Surrogate-model predictions

compound, method, remark, result
KCl(001) covered by AgMg(110), surrogate r²SCAN+rVV10, this method failed a lab check: a work of adhesion's change between two substrates, separation work 0.34 J/m^2
Pnma NiSi(011) on Ibam Ba2ZnAs2(110), surrogate r²SCAN+rVV10, this method failed a lab check: work of separation, ideal work of separation (W_sep) 1.36 J/m^2